Output of a DFT surrogate.

Task: estimate the ML-HSE06 hybrid DFT result for amorphous Si57Y27Al16 oxide (remark: a learned potential made the glass).
Answer: predicted gap with tail states 5.79 eV